Machine-learning estimates for possibly hypothetical materials.

Compound  Symmetry  Method  Reciprocal dispersive power
K9 S12 Si4 Sm1  C2  ML-r2SCAN shifted to the HSE06 gap  19